Neural-network predictions for possibly hypothetical materials:

* lithium metagermanate (Cmc2$_1$, No. 36): ML-DFT (r2SCAN) highest longitudinal piezoelectric coefficient g 143 mV m/N
* copper zinc vanadium oxide CuZnV$_2$O$_7$ (C2, No. 5): ML-r²SCAN and HSE06 highest longitudinal piezoelectric coefficient g 38 mV m/N
* Cd2OSe (I-42d): ML-DFT (r2SCAN) highest longitudinal piezoelectric coefficient g 94 mV m/N
* Sr2GeSiP4 (P312): ML-DFT (r2SCAN) highest longitudinal piezoelectric coefficient g 60 mV m/N